triclinic cerium samarium neptunium nitride Ce6Sm9Np5N20 (space group P-1, no. 2), samarium–neptunium anti-site defect pair, charge: 0 / ML-DFT (r2SCAN) / energy to exchange two nearby atoms 0.00 eV
orthorhombic La-Mg-In compound La2MgIn (space group Pmmm, no. 47), lanthanum–magnesium anti-site defect pair, charge: 0 / ML-DFT (r2SCAN) / energy to exchange two nearby atoms 0.79 eV
monoclinic lithium vanadium nitride LiV2N3 (space group C2/m, no. 12), lithium–vanadium anti-site defect pair, charge: 0 / ML-DFT (r2SCAN) / energy to exchange two nearby atoms 0.85 eV
tetragonal Y-Ni-In compound Y2NiIn (space group P4/mmm, no. 123), nickel–indium anti-site defect pair, charge: 0 / ML-DFT (r2SCAN) / energy to exchange two nearby atoms 1.09 eV
cubic Hf-Zn-Al compound Hf6ZnAl (space group Fm-3m, no. 225), hafnium–zinc anti-site defect pair, charge: 0 / ML-DFT (r2SCAN) / energy to exchange two nearby atoms 0.74 eV
monoclinic Co-Rh compound CoRh2 (space group Cm, no. 8), rhodium–cobalt anti-site defect pair, charge: 0 / ML-DFT (r2SCAN) / energy to exchange two nearby atoms -0.07 eV
trigonal magnesium cobalt sodium fluoride MgCoNaF6 (space group P-31c, no. 163), magnesium–cobalt anti-site defect pair, charge: 0 / ML-DFT (r2SCAN) / energy to exchange two nearby atoms 0.74 eV
cubic Fe-Dy-La compound Fe2DyLa (space group Fm-3m, no. 225), iron–lanthanum anti-site defect pair, charge: 0 / ML-DFT (r2SCAN) / energy to exchange two nearby atoms 2.31 eV
tetragonal yttrium ruthenium zinc carbide Y2RuZnC (space group P4/mmm, no. 123), ruthenium–carbon anti-site defect pair, charge: 0 / ML-DFT (r2SCAN) / energy to exchange two nearby atoms 2.76 eV
orthorhombic calcium palladium arsenide Ca3Pd4As4 (space group Immm, no. 71), arsenic–palladium anti-site defect pair, charge: 0 / ML-DFT (r2SCAN) / energy to exchange two nearby atoms 1.12 eV
orthorhombic lanthanum iridium silicide LaIr2Si2 (space group Pmmn, no. 59), iridium–silicon anti-site defect pair, charge: 0 / ML-DFT (r2SCAN) / energy to exchange two nearby atoms 2.44 eV
monoclinic hafnium zirconium nitride Hf33Zr22N12 (space group Pm, no. 6), zirconium–hafnium anti-site defect pair, charge: 0 / ML-DFT (r2SCAN) / energy to exchange two nearby atoms -0.17 eV
orthorhombic Ta-In compound TaIn2 (space group Immm, no. 71), indium–tantalum anti-site defect pair, charge: 0 / ML-DFT (r2SCAN) / energy to exchange two nearby atoms 1.74 eV
monoclinic silver fluoride Ag3F8 (space group P2_1/c, no. 14), silver–fluorine anti-site defect pair, charge: 0 / ML-r²SCAN+rVV10 / energy to exchange two nearby atoms 2.44 eV
tetragonal scandium cobalt germanide ScCo2Ge2 (space group I4/mmm, no. 139), scandium–cobalt anti-site defect pair, charge: 0 / ML-DFT (r2SCAN) / energy to exchange two nearby atoms 2.91 eV
tetragonal Te5Ga8 (space group I-4m2, no. 119), gallium–tellurium anti-site defect pair, charge: 0 / ML-DFT (r2SCAN) / energy to exchange two nearby atoms 1.23 eV